Estimates, from a fitted model

Table. ML-estimated fundamental band gap [electronvolts].
Cd0.9Be0.1GeO3 is 3.95
Ru0.9Co0.1Si is 0.38
ZnMn0.9Co0.1O3 is 1.76
BiSbTe0.8S0.2Se2 is 0.34
PbTa1.84Ru0.16V2O11 is 1.91
Fe2Cr0.9Mo0.1Si is 0.09
In4Ge7Se13 is 1.29
SrTe2 is 1.24
Mg0.91Zn1.09O2 is 4.37
AgNaSe is 1.17
orthorhombic KGeBr3 (potassium germanium bromide) (Pna21, no. 33) is 2.85
Li1.4ZnCu0.6SnS4 is 2.01
Zn3Rb2Si2S8 is 3.94
PrP5O14 is 7.42
Cs2AgBi0.79Sb0.21Br6 is 2.14
GaSrSiI is 1.44
Ti4YbSe8 is 0.18
In0.9B0.1As is 0.44
CrBi2Cl2O11 is 2.95
Ba0.23Sr0.77TiO3 is 3.34
CdBi0.1Sb0.9S2Br is 2.05
PtTi6La6Se6O17 is 1.11
Tl4Sr5Se4S7 is 1.71
AgHg2In0.9Ga0.1Te4 is 0.24
orthorhombic PrSO (Pnma, no. 62) is 2.46
tetragonal Zr0.7Hf0.3SiO4 (I41/a, no. 88) is 6.43
Cs2P2Pd0.97Ir0.03Se6 is 1.51
CuSnO3 (copper stannate) is 2.73
Sr3TiMn3S8 is 1.41
TlCaBr3 (thallium calcium bromide) is 4.13
Tm6WO12 is 3.61
HgSnEuSe4 is 1.79